Machine-learning estimates, not calculations

* rhombohedral perovskite LaAlO3, hydrogen atom at an interstitial site beside carbon at a lanthanum site: estimated HSE06 (remark: shallow levels aren't counted) energy of the 0/-2 transition above the valence band top 3.86 eV
* cubic BN, interstitial chromium beside aluminum replacing a boron atom: ML-predicted HSE06 (remark: shallow levels aren't counted) thermodynamic 0/-1 level above the valence band 5.21 eV
* wurtzite AlN (P63mc), nearest-neighbor pair of niobium at an aluminum site and calcium in place of one aluminum atom: surrogate HSE06 (remark: shallow levels aren't counted) E(+1/0) − E_VBM 3.54 eV
* 4H-SiC, 1NN complex of one Al atom in place of a host C atom with a single Li atom replacing C: surrogate HSE06 (remark: shallow levels aren't counted) ε(+2/+1) − E_V 0.77 eV